{"compound": "kappa-phase Hf₉W₄Ni", "method": "ML-DFT-r2SCAN", "formation energy [eV/atom]": -0.1}
{"compound": "Rh4AsP", "space_group": "R-3m", "method": "ML-DFT-r2SCAN", "bulk modulus B [GPa]": 218}
{"compound": "TbScP₂", "space_group": "Cmc2₁, no. 36", "method": "ML-DFT-r2SCAN", "average LTC at 300 K excluding isotope scattering, from r2SCAN Boltzmann transport calculations [W/m·K]": 11}
{"compound": "Fe₃Co₂AsP₂O₁₄", "space_group": "P3m1, no. 156", "method": "ML-DFT-HSE06", "predicted band gap [eV]": 2.9}
{"compound": "CaRhPt", "space_group": "Imma, no. 74", "method": "ML-DFT-r2SCAN", "remark": "without LO-TO splitting", "top zone-centre optical mode [cm^-1]": 259}
{"compound": "TaIr contact on CdZnTe₂(001)", "method": "ML-r²SCAN with HSE06 band edges", "remark": "this method failed a lab check", "Schottky barrier Φ_n [eV]": 0.8}
{"compound": "V₅Mo", "space_group": "C2/m, no. 12", "system": "interstitial vanadium diffusion, path: the easiest", "method": "ML-r²SCAN on a learned potential's paths", "migration energy [eV]": 0.1}
{"compound": "Zr₂OsRh", "space_group": "Fm3̄m, no. 225", "system": "(331) surface plane", "method": "ML-DFT-PBEsol", "workfunction [eV]": 3.9}
{"compound": "SiGe (Ge content 71.875%)–SiGe (Ge content 21.875%) heterointerface, (001) orientation, at the in-plane lattice constant of Ge₀.₉Sn₀.₁", "method": "ML-HSE06 + spin-orbit coupling", "remark": "this method failed a lab check", "E_v(Si₀.₂₈₁₂₅Ge₀.₇₁₈₇₅) - E_v(Si₀.₇₈₁₂₅Ge₀.₂₁₈₇₅) [eV]": 0.2}
{"compound": "Si₀.₇₁₈₇₅Ge₀.₂₁₈₇₅Sn₀.₀₆₂₅–InGaAs (In content 12.5%) heterointerface, (001) orientation, at the in-plane lattice constant of Si₀.₂₅Ge₀.₇₅", "method": "ML-HSE06 + spin-orbit coupling", "remark": "this method failed a lab check", "E_c(In₀.₁₂₅Ga₀.₈₇₅As) - E_c(Si₀.₇₁₈₇₅Ge₀.₂₁₈₇₅Sn₀.₀₆₂₅) [eV]": 0.2}
{"compound": "Mn₅PdRu₄", "space_group": "C2/m, no. 12", "system": "(111̄) surface plane", "method": "ML-DFT-r2SCAN", "workfunction [eV]": 4.1}
{"compound": "Rh₃Te₂", "space_group": "R32, no. 155", "system": "(011̄5) surface plane", "method": "ML-RPBE", "RPBE-calculated nitrogen adsorption energy ΔE_N* [eV]": 1.4}